Estimated by a model fitted to DFT

{"compound": "I4/m Hf5Te4(110) on P4/nmm SnO(001)", "method": "ML-estimated r2SCAN+rVV10", "remark": "this method failed a lab check: work of separation", "work of separation W_sep [J/m^2]": 0.6}
{"compound": "HfMo2 (110)/NdGa2 (0001)", "method": "ML-estimated r2SCAN+rVV10", "work of separation W_sep [J/m^2]": 3.71}
{"compound": "LaGa2 (0001)/Pb (111)", "method": "ML-estimated r2SCAN+rVV10", "work of separation W_sep [J/m^2]": 1.8}
{"compound": "Mo5Si3 (110)/YZn (110)", "method": "ML-estimated r2SCAN+rVV10", "work of separation W_sep [J/m^2]": 3.14}
{"compound": "Hf (0001) on top of anatase-type TiO2 (101)", "method": "ML-estimated r2SCAN+rVV10", "remark": "this method failed a lab check: a work of adhesion's change between two substrates", "work of separation W_sep [J/m^2]": 2.67}
{"compound": "R-3m PdCoO2(0001) on R-3m Bi2Te3(0001)", "method": "ML-estimated r2SCAN+rVV10", "remark": "this method failed a lab check: work of separation", "work of separation W_sep [J/m^2]": 2.18}
{"compound": "P4/nmm SrHCl(001) on P-3m1 La2O2Se(01-11)", "method": "ML-estimated r2SCAN+rVV10", "work of separation W_sep [J/m^2]": 0.48}
{"compound": "Ag (110)/YbSi2 (11-21)", "method": "ML-estimated r2SCAN+rVV10", "work of separation W_sep [J/m^2]": 1.74}
{"compound": "ErSb (100)/VRh3 (100)", "method": "ML-estimated r2SCAN+rVV10", "work of separation W_sep [J/m^2]": 2.98}
{"compound": "Fm-3m Ir(111) on Ibam V6Si5(010)", "method": "ML-estimated r2SCAN+rVV10", "work of separation W_sep [J/m^2]": 5.29}
{"compound": "NbGa3 (101)/TmAu (110)", "method": "ML-estimated r2SCAN+rVV10", "work of separation W_sep [J/m^2]": 2.59}
{"compound": "Na (110)/ZnAs2 (010)", "method": "ML-estimated r2SCAN+rVV10", "remark": "this method failed a lab check: work of separation", "work of separation W_sep [J/m^2]": 0.78}
{"compound": "TiC (100)/LiO (10-10)", "method": "ML-estimated r2SCAN+rVV10", "remark": "this method failed a lab check: work of separation", "work of separation W_sep [J/m^2]": 1.05}
{"compound": "bcc W (111)/ErMg (111)", "method": "ML-estimated r2SCAN+rVV10", "work of separation W_sep [J/m^2]": 3.62}
{"compound": "CuSe2 (010)/SrNiF6 (11-20)", "method": "ML-estimated r2SCAN+rVV10", "remark": "this method failed a lab check: work of separation", "work of separation W_sep [J/m^2]": 0.48}
{"compound": "P63mc MoN(11-20) on R-3 CaPtF6(01-12)", "method": "ML-estimated r2SCAN+rVV10", "remark": "this method failed a lab check: work of separation", "work of separation W_sep [J/m^2]": 2.35}
{"compound": "Ca (001) on top of CaMoO4 (112)", "method": "ML-estimated r2SCAN+rVV10", "remark": "this method failed a lab check: a work of adhesion's change between two substrates", "work of separation W_sep [J/m^2]": 1.59}
{"compound": "LaRh2 (111)/NaScO2 (0001)", "method": "ML-estimated r2SCAN+rVV10", "remark": "this method failed a lab check: work of separation", "work of separation W_sep [J/m^2]": 1.83}
{"compound": "Pm-3m ThTe(110) on Fd-3m LaRh2(110)", "method": "ML-estimated r2SCAN+rVV10", "work of separation W_sep [J/m^2]": 3.15}
{"compound": "HfTe5 (021)/WC (10-11)", "method": "ML-estimated r2SCAN+rVV10", "work of separation W_sep [J/m^2]": 2.06}
{"compound": "Pd4S (001)/Ta2Te3 (20-1)", "method": "ML-estimated r2SCAN+rVV10", "work of separation W_sep [J/m^2]": 1.61}
{"compound": "Fm-3m K2Te(111) on P63/mmc WSe2(0001)", "method": "ML-estimated r2SCAN+rVV10", "work of separation W_sep [J/m^2]": 0.26}
{"compound": "ErSb (100)/AuZn (110)", "method": "ML-estimated r2SCAN+rVV10", "work of separation W_sep [J/m^2]": 1.44}
{"compound": "cubic GaN (110)/AgCuS (010)", "method": "ML-estimated r2SCAN+rVV10", "work of separation W_sep [J/m^2]": 0.96}